At the ML-r2SCAN meta-GGA level, Ca2MgAc2O6 (C2/m) (remark: without LO-TO splitting) shows a highest-frequency Γ mode without LO–TO splitting of 549 1/cm.